# Values estimated by a neural network for materials that may not exist (not first-principles results)

At the ML-r²SCAN level, Y5RuNi2 (space group Cmmm) shows an interband ε2 (1.25 eV) of 28.6. At the ML-r²SCAN+rVV10 and r²SCAN level, Li2MgSnS4 (space group Pmn21) shows a largest clamped film e31f of 0.38 C/m². According to ML-r²SCAN, Y3Pd7Au2 (space group I4/mmm) has a reflectance (650 nm) of 49.1 %. At the ML-r²SCAN level, Sc5Ni2As (space group I4/mcm) shows a resistivity times mean free path along best axis of 24.1 ×10⁻¹⁶ Ω m². At the ML-r²SCAN level, Nb₄Fe₂Co₃Si₆As₃ (space group P4̄m2) shows a resistivity times mean free path along best axis of 30.6 ×10⁻¹⁶ Ω m². According to ML-r²SCAN, Zr₉BeV₂₄In₂ (space group P6̄m2) has a cohesive energy with spin-orbit coupling of 4.75 eV/atom. At the ML-HSE level, Zn₃Sb₂Te₆ (space group R3) shows a reflectance below the gap of 0.290. According to ML-r²SCAN, Y5Pb3Sb (space group P63/mcm) has a reflectance (650 nm) of 50.0 %. At the ML-r²SCAN+rVV10 with HSE06 band edges level, Fm3̄m Cs₂TeCl₆(110) covered by P2₁/m HfS₃(001) shows a conduction offset (film less substrate) of -0.84 eV. At the ML-r²SCAN+U level, Na₃Co(CO₃)(AsO₄) (space group P2₁) shows a vibrational free energy (600 K) of -43 meV/atom. At the ML-r²SCAN+rVV10 level, La₅SbP₅ (space group Pn3̄) shows a volume of 28.4 Å³/atom. According to ML-r²SCAN+U, Ga₄Co₄MoW₃O₂₄ (space group P4₂nm) has a largest longitudinal e of 0.45 C/m².